Task: estimate the ML-r2SCAN result for YIn₃ on InGaP₂ (001).
Answer: interfacial energy γ 0.08 J/m²

Task: estimate the ML-r²SCAN+rVV10 result for MoW₅Sc₄O₂₄ (#35).
Answer: K0 105 GPa

Q: What does ML-r2SCAN give for Pb3Al2F12 (Ia-3d)?
A: The K0 is 67 GPa.

Task: estimate the ML-r2SCAN result for glassy Ta₀.₅₆Si₀.₄₄O₂.₂₈ (remark: a learned potential made the glass).
Answer: formation energy per atom -2.93 eV per atom

Q: What does ML-r²SCAN+rVV10 give for Ga2RuO5(O2) (P1)?
A: The predicted energy gap is 0.25 eV.

Q: What does ML-HSE06 give for the point defect Nb(Se) in C₁₃H₇N₃Se (#4) (remark: further charges may be stable)?
A: The acceptor ionization energy (0/−) is 2.16 eV.

Task: estimate the ML-r2SCAN result for Br in Mo at 550 K.
Answer: ΔG_seg (bulk → GB) -1.76 eV

Task: estimate the ML-r²SCAN+rVV10 result for the SnGaKSi₄As₂ (112̄0) surface (#156).
Answer: surface energy σ 1.02 J/m²

Q: What does ML-r²SCAN+rVV10 give for Pr₂O₂Se (011̄1) (P3̄m1) covered by Ti₃Ge (110) (I4̄) (remark: this method failed a lab check)?
A: The W_sep is 1.64 J/m².

Task: estimate the ML-r²SCAN+rVV10 with HSE06 band edges result for Cu (110)/monolayer WSe₂ (remark: this method failed a lab check).
Answer: Schottky barrier Φn 0.63 eV

Task: estimate the ML-r²SCAN+rVV10 with HSE06 band edges result for a film of NiB (010) (Cmcm) on ZrO₂ (101) (P4₂/nmc), lattice match 3 (remark: this method failed a lab check).
Answer: Schottky barrier Φn 2.10 eV

Q: What does ML-PBEsol + spin-orbit coupling give for InAg2Hg2As2Au2 (C2/m)?
A: The ρ(300 K) is 33.4 μΩ·cm.

Task: estimate the ML-HSE06 result for the MnSr₂Cl₆ (010) surface (#23) (from the bulk band edges).
Answer: valence band maximum below the vacuum level 7.78 eV

Q: What does ML-r2SCAN give for LiSbO2 (C2/c) (at 300 K)?
A: The κ_lat without phonon-isotope scattering is 2.54 W m-1 K-1.

Task: estimate the ML-r2SCAN result for the neutral point defect Va(N) in ZrCaN₂ (#166) (N-rich).
Answer: formation energy E_f 3.16 eV

Q: What does ML-HSE06 give for Ca₂SBr₂ (#164)?
A: The predicted energy gap is 4.59 eV.

Q: What does ML-r²SCAN+rVV10 give for glassy Ti₀.₄₅Zr₀.₃₁La₀.₂₄O₁.₈₈ (remark: a learned potential made the glass)?
A: The formation energy per atom is -3.58 eV per atom.

Q: What does ML-r²SCAN+rVV10 give for Cr (100)/monolayer MoS₂?
A: The unrelaxed work of separation W_sep is 3.39 J/m².

Task: estimate the ML-r²SCAN with HSE06's shift result for glassy Sb₀.₅₇Se₀.₃₂Ge₀.₁₁ (remark: a learned potential made the glass; this method failed a lab check).
Answer: predicted Tauc gap energy ET 0.37 eV

Q: What does ML-r2SCAN give for the neutral point defect Va(Se) in Er₂GeSe (#141) (Se-rich)?
A: The formation energy E_f is 5.03 eV.

Task: estimate the ML-r²SCAN+rVV10 with HSE06 band edges result for the point defect Va(S) in ScYTl₂S₄ (#71) (remark: further charges may be stable).
Answer: acceptor ionization energy (0/−) 1.55 eV

Q: What does ML-r²SCAN+rVV10 with HSE06 band edges give for the MgSe (100) (Fm3̄m)/Ba₄Sb₂O (001) (I4/mmm) interface?
A: The valence band offset Ev(film) − Ev(substrate) is -1.34 eV.

Task: estimate the ML-r2SCAN result for HfBi₃As₂F₇ (#160) (remark: without LO-TO splitting).
Answer: highest-frequency Γ mode without LO–TO splitting 469 cm-1

Q: What does ML-r2SCAN give for the AlZr₅HfCN₂ (111) surface (#65)?
A: The adsorption energy E_ads of F at the r2SCAN level is -3.06 eV.